# Surrogate-model predictions (not calculations)

When GaSi3N5 (P21) is calculated with ML-DFT-r2SCAN, the high-frequency dielectric constant is 4.26.

We ran ML-HSE06, on the structure from r2SCAN on CaZnTeS (R3m) and found that its optical dielectric constant ε∞ calculated with HSE06 is 5.06.

When praseodymium aluminate (Pnma) is calculated with ML-DFT-r2SCAN, the r2SCAN high-frequency relative permittivity is 4.22.

We ran ML-DFT-HSE06 on Ba2SrNi3O9 (R3c) and found that its high-frequency dielectric constant is 5.39.

When BiZn2VO6 (Pnma) is calculated with ML-DFT-r2SCAN, the high-frequency dielectric constant is 4.46.

We ran ML-DFT-r2SCAN on Cu3Al4AsS6 (C2) and found that its high-frequency dielectric constant is 6.41.

We ran ML-DFT-HSE06 on Sr3CaNb2O9 (P-3m1) and found that its high-frequency dielectric constant is 4.02.

When Bi6TiO8(VO4)2 (C2) is calculated with ML-DFT-HSE06, the high-frequency dielectric constant is 4.99.